The following values are all machine-learning estimates of the named functional's results, rather than calculations or measurements. Some random noise has been added.

Going by ML-r2SCAN+rVV10, the relaxed work of separation (impurity left on the energetically preferred surface) for RuAl(110) on MoB(112) (α-MoB structure) with 7.8 atoms/nm² of C between them (remark: this method has passed no lab check, and failed one on pairs that react) should be about 4.20 J/m2.
ML-HSE06 predicts the binding energy for the nearest-neighbour configuration of a single H atom replacing N and the Pd_B substitutional defect in BN (F-43m) (remark: all defects neutral) to be 5.3 eV.
With exchange and correlation described by ML-r2SCAN, the dopant segregation energy (positive if the dopant prefers the semiconductor interior to every interface site) for the amorphous TaYO4/Si(001) interface with a single Mn interstitial (remark: an idealized interface; a learned potential made the glass) is 0.2 eV.
The table lists the ML-r2SCAN interfacial work of separation (both surfaces relaxed, impurity retained by the one that binds it more strongly) for Ag(111)/α-MoB-type MoB(112) with Cl at 0.56 monolayer coverage between film and substrate (remark: not checked against measurements) as 0.3 J/m2.
